Q: What does ML-r²SCAN+rVV10 shifted to the HSE06 gap give for Rb4BrClF2 (Imma, no. 74)?
A: The index of refraction n for 589 nm light is 1.5.

Task: estimate the ML-r²SCAN+rVV10 shifted to the HSE06 gap result for Rb3Ag2ScCl8 (P-3m1).
Answer: index of refraction n for 589 nm light 1.7

Task: estimate the ML-r²SCAN+U shifted to the HSE06 gap result for MnPoO4 (Imma).
Answer: index of refraction n for 589 nm light 2.8

Q: What does an ML model of an independent-particle absorption spectrum (r²SCAN+rVV10, shifted to HSE06's gap) give for Hg3SeF4 (Cc, no. 9)?
A: The index of refraction n for 589 nm light is 2.2.

Q: What does ML-r²SCAN shifted to the HSE06 gap give for LiTiAl4PdO10 (Imma, no. 74)?
A: The index of refraction n for 589 nm light is 2.2.

Task: estimate the ML-r²SCAN shifted to the HSE06 gap result for Rb2Na2CS2O10 (P21/m).
Answer: index of refraction n for 589 nm light 1.5

Q: What does ML-r²SCAN+rVV10 shifted to the HSE06 gap give for B2H4PbN2O3 (Amm2, no. 38)?
A: The index of refraction n for 589 nm light is 1.9.

Q: What does ML-r²SCAN shifted to the HSE06 gap give for Mg3Ti3Ge13Bi4O41 (P21, no. 4)?
A: The index of refraction n for 589 nm light is 2.0.